# Neural-network predictions for known or invented materials

Calculations on B6O16Si2Sr3 [P-1] (temp. 300 K) with ML-DFT (r2SCAN) yield an isotopically pure lattice thermal conductivity of 4.9 W/mK. With ML-DFT (r2SCAN), we obtain for Ga8P7Sb [F-43m] an isotopically pure average lattice thermal conductivity at room temperature (r2SCAN, BTE) of 44 W/mK. Calculations on Sr2Co2SiO7 [P21] (at 300 K) with ML-DFT (r2SCAN) yield an isotopically pure lattice thermal conductivity of 1.92 W/mK. With ML-r²SCAN+rVV10, we obtain for CdMg3Se4 [P-43m] (temperature: 300) an isotopically pure average lattice thermal conductivity at room temperature (r2SCAN, BTE) of 9.6 W/mK. Calculations on Mg6PdO8 [Fm-3m] (at 300 K) with ML-DFT (r2SCAN) yield an isotopically pure lattice thermal conductivity of 17.6 W/mK. Calculations on Ba5In4S7Te4 [Imm2] (temp. 300 K) with ML-r²SCAN+rVV10 yield an isotopically pure lattice thermal conductivity of 1.24 W/mK. With ML-r²SCAN+rVV10, we obtain for In4Se3S [P63mc] an isotopically pure average lattice thermal conductivity at room temperature (r2SCAN, BTE) of 8.0 W/mK. Calculations on Fe3In5O12 [R3] (temperature: 300) with ML-DFT (r2SCAN) yield an isotopically pure average lattice thermal conductivity at room temperature (r2SCAN, BTE) of 8.3 W/mK. With ML-DFT (r2SCAN), we obtain for Mg5N5V [Pbcm] an isotopically pure average lattice thermal conductivity at room temperature (r2SCAN, BTE) of 6.4 W/mK. With ML-DFT (r2SCAN), we obtain for BaCsO4Pu [I4mm] (temp. 300 K) an isotopically pure lattice thermal conductivity of 2.29 W/mK. With ML-r²SCAN+rVV10, we obtain for ScSiTe3 [P-31m] (at 300 K) an isotopically pure lattice thermal conductivity of 5.1 W/mK. Calculations on As2K2Pd2Se9Zn2 [P2_12_12_1] (temp. 300 K) with ML-r²SCAN+rVV10 yield an isotopically pure lattice thermal conductivity of 0.59 W/mK. Calculations on Ag2HgS4Ti [Pc] with ML-DFT (r2SCAN) yield an isotopically pure average lattice thermal conductivity at room temperature (r2SCAN, BTE) of 0.324 W/mK. With ML-DFT (r2SCAN), we obtain for Li3Mo2NbSe4 [P-1] (temperature: 300) an isotopically pure average lattice thermal conductivity at room temperature (r2SCAN, BTE) of 4.4 W/mK. With ML-DFT (r2SCAN), we obtain for CoMnNaRbSe3 [Cm] an isotopically pure average lattice thermal conductivity at room temperature (r2SCAN, BTE) of 0.81 W/mK. Calculations on Bi3ScSe6 [P21/m] (at 300 K) with ML-r²SCAN+rVV10 yield an isotopically pure lattice thermal conductivity of 0.69 W/mK. Calculations on Ce3La6Ni5O32W4 [P2_1] (temp. 300 K) with ML-r²SCAN+U yield an isotopically pure lattice thermal conductivity of 2.70 W/mK. Calculations on NF3 [P-3] (at 300 K) with ML-DFT (r2SCAN) yield an isotopically pure lattice thermal conductivity of 1.59 W/mK. Calculations on SrCaSn2O6 [P-1] (temperature: 300) with ML-DFT (r2SCAN) yield an isotopically pure average lattice thermal conductivity at room temperature (r2SCAN, BTE) of 4.4 W/mK. With ML-DFT (r2SCAN), we obtain for CsK2Nb2O8Sc [P-3m1] (temp. 300 K) an isotopically pure lattice thermal conductivity of 1.46 W/mK. Calculations on AsBrO4Te [Pmn2_1] (temp. 300 K) with ML-DFT (r2SCAN) yield an isotopically pure lattice thermal conductivity of 1.40 W/mK. With ML-DFT (r2SCAN), we obtain for Cu2Mg3Mn6Nb6O34Pt3 [C2/m] (temp. 300 K) an isotopically pure lattice thermal conductivity of 4.2 W/mK. With ML-r²SCAN+rVV10, we obtain for K3Ag2GaS4 [C2/m] (temperature: 300) an isotopically pure average lattice thermal conductivity at room temperature (r2SCAN, BTE) of 0.49 W/mK. Calculations on Cd2HgSe3 [Cc] with ML-r²SCAN+rVV10 yield an isotopically pure average lattice thermal conductivity at room temperature (r2SCAN, BTE) of 0.72 W/mK. With ML-DFT (r2SCAN), we obtain for Ca(SCN)2·2H2O [Pnma] an isotopically pure average lattice thermal conductivity at room temperature (r2SCAN, BTE) of 1.22 W/mK. Calculations on Lu2MgS16Sr9Zn3 [R3m] with ML-DFT (r2SCAN) yield an isotopically pure average lattice thermal conductivity at room temperature (r2SCAN, BTE) of 2.22 W/mK. With ML-r²SCAN+rVV10, we obtain for Cd2MgS9Zn6 [P2_12_12] (temperature: 300) an isotopically pure average lattice thermal conductivity at room temperature (r2SCAN, BTE) of 9.7 W/mK. With ML-DFT (r2SCAN), we obtain for F6MgSn [P312] (temp. 300 K) an isotopically pure lattice thermal conductivity of 6.6 W/mK. With ML-DFT (r2SCAN), we obtain for Sn3(AsO4)2 [P3m1] an isotopically pure average lattice thermal conductivity at room temperature (r2SCAN, BTE) of 1.26 W/mK. With ML-r²SCAN+rVV10, we obtain for Cd2SeS [P3m1] an isotopically pure average lattice thermal conductivity at room temperature (r2SCAN, BTE) of 6.9 W/mK. Calculations on Ca4O17Pt6Zn [Cmcm] (temperature: 300) with ML-DFT (r2SCAN) yield an isotopically pure average lattice thermal conductivity at room temperature (r2SCAN, BTE) of 18.0 W/mK. With ML-r²SCAN+U, we obtain for S4TaV [C2/m] (temp. 300 K) an isotopically pure lattice thermal conductivity of 10.7 W/mK.